ML estimates for real and hypothetical materials (not calculations):

[ML-r²SCAN] Zr₃Ru₂RhMg₃ [C2/c, No. 15]: A_U = 0.9
[ML-r²SCAN] IrTaO4 [I41md]: maximum e_33 over all directions = 0.9 C m⁻²
[ML-r²SCAN] Sc₅TaTi₃₅ZnMo₄ [P4/mmm, No. 123]: elastic constant C33 = 144 GPa
[ML-r²SCAN+rVV10, against HSE06's band edges] Ag₂CdSiTeSe₃ [Cm, No. 8], cobalt interstitial (Coᵢ): deepest defect level measured from the nearest band edge = 0.33 eV
[ML-HSE06] ErAl₃Fe₄O₁₂ [Im3̄, No. 204]: electronic polarizability = 25 Å³ per formula unit
[ML-r²SCAN shifted to the HSE06 gap] PmTiSbO₆ [P312, No. 149]: photon energy hν at the 1 per micron onset of direct absorption = 4.9 eV
[ML-r²SCAN] Ti₄Mn₃Rh [Pmmm, No. 47]: mean atomic volume = 14 Å³ per atom
[ML-r²SCAN+rVV10] ordered Sn₀.₂₅Ge₀.₇₅Mg [Pmn2₁, No. 31]: dE_g/dP = 32 meV/GPa
[ML-r²SCAN+rVV10] Pb(001) on top of BaO-terminated BaZrO₃(001) (cubic perovskite structure) (remark: this method failed a lab check): adhesion work (no more than twice the surface energy of the metal) = 0.46 J/m2
[ML-r²SCAN] SbIn₃(BO₃)₄ [C2/c, No. 15]: highest zone-center longitudinal optical phonon frequency = 1465 1/cm
[ML-r²SCAN shifted to the HSE06 gap] Na₄Ac₉Al₃WO₂₃ [P2₁/c, No. 14]: Abbe number (ν_d) = 38
[ML-r²SCAN+rVV10] Os(0001) on La2SiO5(100) (X1 oxyorthosilicate structure) (remark: this method failed a lab check): Young's contact angle = 134 °
[ML-r²SCAN with HSE06 band edges] Lu₂O₂S [P3̄m1, No. 164], lutetium self-interstitial (Luᵢ), at the defect's most favorable μ limit (remark: further charges may be stable): energy of formation for net charge -1 with the electron chemical potential at the VBM = 10.4 eV
[ML-HSE06] Zn₇Si₂O₈(OH)₆ [P6₃, No. 173]: predicted band gap with SOC = 4.6 eV
[ML-r²SCAN+rVV10 with HSE06 band edges] LaP(100) on top of Cu₂ZnGeTe₄(001): band offset CBM(LaP) − CBM(Cu₂ZnGeTe₄) = -0.4 eV
[ML-r²SCAN] Ta₂VRu₅ [Pbam, No. 55]: electronic density of states at the Fermi level N(E_F) = 0.38 per eV per atom
[ML-r²SCAN+U+rVV10 shifted to the HSE06 gap] K₃MnBr₅ [I4/mcm, No. 140]: n_c(589 nm) = 1.7
[ML-r²SCAN+rVV10 with HSE06 band edges] monoclinic HfO₂(101̄) contacted by NdCd(100) (remark: this method failed a lab check; 4f levels left out): barrier height Φ_Bp = 4.7 eV
[ML-r²SCAN+rVV10] BaScGa7PdSe22 [Cmcm]: predicted direct-gap volume deformation potential a_V = 1.1 eV
[ML-r²SCAN+rVV10] Li₂NaYBr₆ [R3, No. 146]: hole effective mass along the c axis = 2.2 m₀
[ML-r²SCAN] Cd₂AlN₂Br [C2/c, No. 15], evaluated at temperature T = 300 K: isochoric heat capacity per unit volume = 1.9 MJ/(m³ K)
[ML-r²SCAN] BaMgAl₃CuPt₄ [P4̄m2, No. 115]: interband imaginary permittivity ε″ at 5 eV = 5.1
[ML-HSE06+SOC] InₓAl₁₋ₓAs (x = 0.125)/In₀.₆₂₅Al₀.₃₁₂₅Ga₀.₀₆₂₅P heterojunction on a (001) GaSb substrate: predicted bandgap of In₀.₁₂₅Al₀.₈₇₅As = 1.1 eV
[ML-HSE06+SOC] Ge/In₀.₁₈₇₅Al₀.₇₅Ga₀.₀₆₂₅As₀.₈₁₂₅Sb₀.₁₈₇₅ heterojunction on a (110) GaAs substrate: predicted bandgap of In₀.₁₈₇₅Al₀.₇₅Ga₀.₀₆₂₅As₀.₈₁₂₅Sb₀.₁₈₇₅ = 1.3 eV